Estimates for ideal, clean interfaces

P63/mmc Ti(0001) on Fm-3m K2SiF6(111) by ML-estimated r2SCAN+rVV10 (remark: this method failed a lab check: work of separation) -> ideal work of separation 0.44 J/m2
body-centered cubic Li (100) deposited on cubic Laves phase LuIr2 (100) by ML-estimated r2SCAN+rVV10 -> ideal work of separation 2.72 J/m2
hexagonal Dy (0001) deposited on tetragonal Co2B (101) by ML-estimated r2SCAN+rVV10 -> ideal work of separation 4 J/m2
Fm-3m Au(110) on Im-3m Li(110) by ML-estimated r2SCAN+rVV10 -> ideal work of separation 2.98 J/m2
β-Ta2N (10-10) deposited on t-HfO2 (100) by ML-estimated r2SCAN+rVV10 (remark: this method failed a lab check: work of separation) -> ideal work of separation 2.37 J/m2
tetragonal YSi2 (101) deposited on tetragonal NbPd3 (001) by ML-estimated r2SCAN+rVV10 -> ideal work of separation 3.75 J/m2
orthorhombic Y4C5 (100) deposited on trigonal SrMg2N2 (0001) by ML-estimated r2SCAN+rVV10 (remark: this method failed a lab check: work of separation) -> ideal work of separation 1.06 J/m2
P63/mmc Hf3Al3C5(0001) on Fm-3m Co2FeAl(100) by ML-estimated r2SCAN+rVV10 -> ideal work of separation 3.95 J/m2
trigonal PtSe2 (0001) deposited on hexagonal Ta2GaC (0001) by ML-estimated r2SCAN+rVV10 -> ideal work of separation 2.42 J/m2
cubic V3Sb (100) deposited on bct In (001) by ML-estimated r2SCAN+rVV10 -> ideal work of separation 2.16 J/m2
tetragonal Pt2Si (101) deposited on orthorhombic V2MoO8 (010) by ML-estimated r2SCAN+rVV10 (remark: this method failed a lab check: work of separation) -> ideal work of separation 1.31 J/m2
Al(001) on N-ended Ta2N(−12−11) (ε-Fe2N structure) by ML-estimated r2SCAN+rVV10 (remark: this method has passed no lab check, and failed one on pairs that react) -> ideal work of separation 2.75 J/m2
face-centered cubic Ac (111) deposited on cubic La (111) by ML-estimated r2SCAN+rVV10 -> ideal work of separation 1.59 J/m2
cubic PdCu3 (111) deposited on body-centered cubic Mo (110) by ML-estimated r2SCAN+rVV10 -> ideal work of separation 4.13 J/m2
cubic PtSn2 (110) deposited on tetragonal PdS (110) by ML-estimated r2SCAN+rVV10 (remark: this method failed a lab check: work of separation) -> ideal work of separation 1.37 J/m2
P63/mmc WS2(0001) on R-3m Ca2Pt3O8(0001) by ML-estimated r2SCAN+rVV10 -> ideal work of separation 0.54 J/m2
Zn (0001) in contact with 4H-type SiC (11−20) by ML-estimated r2SCAN+rVV10 (remark: this method failed its lab check) -> ideal work of separation 1.71 J/m2
hexagonal NbB2 (0001) deposited on orthorhombic Cr3C2 (001) by ML-estimated r2SCAN+rVV10 -> ideal work of separation 5.2 J/m2
tetragonal CuAu (110) deposited on tetragonal Rb2HgO2 (001) by ML-estimated r2SCAN+rVV10 (remark: this method failed a lab check: work of separation) -> ideal work of separation 0.36 J/m2
cubic LaPt2 (111) deposited on cubic TmMg (110) by ML-estimated r2SCAN+rVV10 -> ideal work of separation 2.68 J/m2
orthorhombic MoGe2 (001) deposited on hexagonal Co (10-10) by ML-estimated r2SCAN+rVV10 -> ideal work of separation 3.48 J/m2
cubic Yb (110) deposited on Cu3Au-type HfIr3 (111) by ML-estimated r2SCAN+rVV10 -> ideal work of separation 2.73 J/m2
MgCu2-type HfMo2 (111) deposited on antifluorite Rh2P (100) by ML-estimated r2SCAN+rVV10 -> ideal work of separation 5.78 J/m2
monoclinic In2Ge2O7 (010) deposited on hexagonal CaIn2P2 (0001) by ML-estimated r2SCAN+rVV10 -> ideal work of separation 1.71 J/m2
cubic InP (110) deposited on cubic CsPbF3 (110) by ML-estimated r2SCAN+rVV10 -> ideal work of separation 0.51 J/m2
MgCu2-type YPt2 (110) deposited on cubic AlP (110) by ML-estimated r2SCAN+rVV10 (remark: this method failed a lab check: work of separation) -> ideal work of separation 2.33 J/m2
trigonal Ni2In3 (10-10) deposited on CaFe2O4-type SrY2O4 (100) by ML-estimated r2SCAN+rVV10 (remark: this method failed a lab check: work of separation) -> ideal work of separation 0.88 J/m2
Pd (001) in contact with LaInO3 (001) by ML-estimated r2SCAN+rVV10 (remark: this method failed a lab check: a work of adhesion's change between two substrates) -> ideal work of separation 1.68 J/m2
Fm-3m Al(110) on C2/m Ni3Sn4(20-1) by ML-estimated r2SCAN+rVV10 -> ideal work of separation 2.28 J/m2
rhombohedral KLaTe2 (0001) deposited on orthorhombic BaCu2S2 (001) by ML-estimated r2SCAN+rVV10 -> ideal work of separation 0.74 J/m2
tetragonal MoSi2 (001) deposited on orthorhombic inverse perovskite Sr3SiO (010) by ML-estimated r2SCAN+rVV10 (remark: this method failed a lab check: work of separation) -> ideal work of separation 1.81 J/m2
MgCu2-type ZrW2 (110) deposited on cubic RuSi (110) by ML-estimated r2SCAN+rVV10 (remark: this method failed a lab check: work of separation) -> ideal work of separation 4.92 J/m2